Predictions of a model fitted to DFT for possibly hypothetical materials (not simulated directly):

KBaGdWO6 in F-43m, temp. 300 K / ML-r²SCAN / isotopically pure lattice thermal conductivity 2.54 W/(m K)
CuInO2 in P21/m, Cu and In on each other's sites, charge: 0 / ML-r²SCAN / energy to exchange two nearby atoms 2.09 eV
AgBiSn2O4 in P2/m / ML-r²SCAN+rVV10 / plasma frequency 3.09 eV
(100)-oriented Mn5B3 surface in I4/mcm / ML-r²SCAN / surface energy 2.73 J/m²
Cs3HfAl3P2O12F3 in C2/c / ML-r²SCAN+rVV10 / formation energy -3.05 eV per atom
Ca2MgScPd4 in Pm / ML-r²SCAN / predicted band gap 0.00 eV
(110)-oriented SnCu surface in Pm-3m / ML-r²SCAN / adsorption energy of F by r2SCAN -0.36 eV
SrY2GeN4 in P-3m1 / ML-r²SCAN / predicted band gap 0.84 eV
P63/mcm Ti5Si3(10-10) on Fm-3m CaO(100) / ML-r²SCAN+rVV10 (remark: this method failed a lab check) / work of separation 1.43 J/m²
Sc2ZrB6 in P6/mmm / ML-r²SCAN / formation energy -0.95 eV per atom
CuF4 in C2/c / ML-r²SCAN+U+rVV10 and HSE06 / static dielectric constant 6.38
CuZnTa2O7 in Pc / ML-r²SCAN+U+rVV10 / shear modulus 80 GPa
interface of LaAl0.75Sc0.25O3 with SrHf0.5Ti0.5O3, coherently strained to (001)-oriented BaSn0.5Ge0.5O3 / an ML model of a dielectric-dependent hybrid+SOC (remark: this method failed a lab check) / hole barrier from the first layer into the second 0.22 eV
(0001)-oriented RuIrF6 surface in R-3, from the bulk band edges / ML-r²SCAN / ionization potential 7.06 eV
Ag2CdZn3Ga2O8 in F222, missing Ga atom (VGa) / ML-r²SCAN with HSE06 band edges (remark: further charges may be stable) / transition level above valence band (+1/0) 0.62 eV
BaAs8 in P-1, substitutional C impurity at the As site (CAs) / ML-r²SCAN with HSE06 band edges (remark: further charges may be stable) / transition level above valence band (0/-1) 0.17 eV
PrH2 (110)/Na2S (110) Schottky contact, lattice match 2 / ML-r²SCAN+rVV10 with HSE06 band edges (remark: this method failed a lab check; 4f levels left out) / electron barrier 0.27 eV
(100)-oriented Mg3Zn9Te4Se8 surface in P-43m, from the bulk band edges / ML-HSE06 / ionization potential 5.90 eV
Y3Ga3Sb9Ru5Rh10 in I4/mmm / ML-r²SCAN+rVV10 / shear modulus 71 GPa
Na5Sr5Ga3Ir2 in C2/m / ML-r²SCAN / resistivity at 300 K 47 μΩ cm
Mn18B3H22C15Cl5O7 in P-1 / ML-r²SCAN+rVV10 / shear modulus 16.5 GPa
LaYTi2Si6 in I4mm / ML-r²SCAN / plasma frequency 3.08 eV
InGaAs2 (001) [zincblende (100)] deposited on BaO (100) / ML-r²SCAN+rVV10 with HSE06 band edges / valence offset (film less substrate) 2.15 eV
Mg4CoO5 in P-1 / ML-r²SCAN+U and HSE06 / electronic permittivity 3.30
amorphous Zr68Si22Ir10 oxynitride with 20% N / ML-r²SCAN (remark: a learned potential made the glass) / static dielectric constant 20.0
NaCa4Ga2AgSe4S4 in P-1 / ML-r²SCAN+rVV10 / mean lattice thermal conductivity with one isotope of each element at 300 K by the Boltzmann equation in r2SCAN 0.85 W/(m K)
CrTiMoO6 in P-42_1m / ML-HSE06 / formation energy -2.43 eV per atom
(10-14)-oriented AgBiS2 surface in R-3m / ML-r²SCAN / ionization potential 4.51 eV
Rb2SbSe in P4/mmm / ML-r²SCAN+rVV10 / predicted band gap 0.06 eV
SrCaSb5O9Cl·H2O in P1 / ML-HSE06 / predicted band gap 3.50 eV
Co3Pt on an amorphous HfO2 substrate, with 7 interfacial O atoms per nm² / ML-r²SCAN (remark: a learned potential made the glass) / unrelaxed work of separation 2.54 J/m²
La2Ni3/AlGaAs2 (110) stack / ML-r²SCAN / interface energy -1.52 J/m²